Calculated results with some random noise added

Q: What does approximate HSE06 give for the F-vacancy pair (F_O–Va_Hf) in monoclinic HfO2 (remark: v_Hf(-4) may not be converged)?
A: The pair binding energy (F_O^• + Va_Hf′′′′ -> (F_O–Va_Hf)′′′, isolated defects minus complex) is 1.34 eV.